1. InP–CdS<sub>0.1875</sub>Se<sub>0.3125</sub>Te<sub>0.5</sub> heterointerface grown on InP(001): ML-HSE06 + SOC (remark: this method failed a lab check) ΔE<sub>v</sub> (first layer relative to the second layer) -0.33 eV
2. Cd<sub>2</sub>Sn<sub>2</sub>Sb<sub>3</sub>As in C2: ML-r2SCAN meta-GGA ΔE<sub>f</sub> -0.09 eV atom⁻¹